Estimates, from a fitted model

For each compound: ML-estimated bandgap [eV]; ML-estimated formation enthalpy [eV/atom]; ML-estimated incompressibility [GPa]; ML-estimated highest phonon frequency [cm^-1]; ML-estimated Debye temperature [kelvins]
Rb1.54Cu0.99Sn7.01O16 2.94 -1.86 134 837 406
CuIn0.7Zn0.3Se2 1.12 -0.54 59 230 230
Rb0.088InCu0.792Ni0.1Te2 0.90 -0.35 33.1 200 176
MgY2S4 3.31 -2.18 70 350 311
Cs4Sn2.85Pt0.15PbI12 1.25 -1.04 14.0 129 114
triclinic Ta2Cu3O8 (P-1, #2) 2.53 -2.02 88 841 350
Ba0.67Sr2.68Pr0.66Bi3 0.22 -1.06 32.7 153 161
Au0.05Ga1.95Se2.95 2.07 -0.80 44.9 289 237
SeF4 5.94 -1.68 10.8 756 184
Fe0.3Ni0.7O 2.88 -1.34 176 456 538
KSb(MnS3)2 1.59 -0.75 26.7 403 233
Ag2ZnSn0.6Ge0.4S4 2.12 -0.48 57 390 242
GaP0.97As0.03 2.22 -0.52 86 376 440
HfTl3PdBr9 1.88 -1.09 16.6 243 116
VOBr0.2Cl0.8 1.92 -2.14 34.5 667 284
Ca1.9C0.1Si5N8 4.68 -1.37 164 1160 764
GeBiS2Br 1.58 -0.50 29.7 389 180
Sr2FeCO3F5 3.18 -2.97 65 1355 355
CsLu2Ag3Te5 1.27 -0.93 33.2 166 152
Ga0.91Fe1.09O3 2.21 -1.94 203 701 583
SnAlBSe4 2.02 -0.57 28.8 707 218
CaNiSO 1.25 -1.78 68 580 338
Na2Dy2Ti3O10 3.40 -3.29 149 844 533
K3V2AsS11 1.72 -0.84 17.9 537 219
InTi0.01O0.56Se0.01Te0.344Ta0.086 0.75 -1.05 51 512 188
CoBiV2O8 1.45 -1.94 87 904 363
Sr2ZnSeO6 3.85 -2.20 139 773 420
CuBi1.6Sc0.4S4 0.66 -0.58 55 343 223
Sc5TlSe8 1.21 -1.72 57 291 256
Cu1.84Ag0.16ZnSnS4 1.49 -0.58 70 358 301
BaSnS3 1.69 -1.36 53 342 269
Ag6PSe5Br 1.51 -0.22 41.4 378 147